## BaSe (P63/mmc)
ML-r2SCAN+rVV10 results
formation enthalpy: -2.3 eV atom⁻¹

## trigonal AcInLi2Se4 (P3121), Zn(Li) defect
an ML model of the study of a defect (r2SCAN+rVV10, against HSE06's band edges) results
remark: further charges may be stable
energy of formation of the defect with the Fermi energy at the gap centre, in the growth limit that favours it: 0.1 eV

## a-ZrO2 with a CuSc overlayer
ML-DFT-r2SCAN results
remark: a learned potential made the glass; this method failed a lab check
effective gate work function φ_m,eff: 3.6 eV

## Al0.0625Ga0.9375As0.125Sb0.875/AlSb interface on GaSb(001)
ML-HSE06 with spin–orbit coupling results
remark: this method failed a lab check
valence-band edge of Al0.0625Ga0.9375As0.125Sb0.875 above that of AlSb: 0.4 eV

## Mg2GeSiP4 (I-4), Si and Ge on each other's sites, charge: 0
ML-DFT-r2SCAN results
energy cost of swapping two nearby atoms: 0.0 eV

## orthorhombic Mg2S4Si (Pnma), Nd(Mg) defect
ML-r2SCAN with HSE06 band edges results
remark: further charges may be stable; 4f levels left out
charge-state transition level (0/+) referenced to the VBM: 3.2 eV

## triclinic O6Sr2TiW (P-1), W vacancy diffusion, ion charge: 2, path: the easiest
ML-r2SCAN+U on a learned potential's paths results
migration barrier E_m: 2.5 eV

## BaMnO3 (R3m), interstitial O
ML-r2SCAN with HSE06 band edges results
remark: further charges may be stable
charge-state transition level (0/+) referenced to the VBM: 1.1 eV